Calculated results with some random noise added

{"compound": "monoclinic HfO2", "space_group": "P21/c", "system": "extra F atom between lattice sites and a single Sc atom replacing Hf side by side", "method": "approximate HSE06", "remark": "Sc_Hf–F_i(0) can rearrange into a lower defect; the host may rearrange around Sc_Hf–F_i(0); Sc_Hf–F_i can rearrange into a lower defect; the host may rearrange around F_i(0); F_i can rearrange into a lower defect", "binding energy (positive if they attract) (Sc_Hf(0) + F_i(0) → Sc_Hf–F_i(0)) [eV]": 0.97}